Machine-learning estimates, not calculations

Task: estimate the ML-r2SCAN+rVV10 result for a film of cubic MgSe(100) on tetragonal SrMoO$_4$(001).
Answer: work of separation 0.99 J/m²

Q: What does ML-r2SCAN+rVV10 give for a film of tetragonal Pt$_2$Si(101) on cubic HfRu(111)?
A: The work of separation is 3.91 J/m².

Q: What does ML-r2SCAN+rVV10 give for a film of hexagonal LaGa$_2$(10$\bar{1}$1) on hexagonal NbSe$_2$(0001)?
A: The work of separation is 1.44 J/m².

Q: What does ML-r2SCAN+rVV10 give for Pm-3m Ni3Ge(111) on Fddd TiGe2(001)?
A: The work of separation is 3.9 J/m².